Surrogate-model predictions

TiRe(110) grown on TiSe(10-10) was studied in surrogate r2SCAN+rVV10, where its work of separation equals 3.06 J/m².

AlO2H(100) grown on Ba2ZnN2(110) was studied in surrogate r2SCAN+rVV10, where its work of separation equals 0.81 J/m².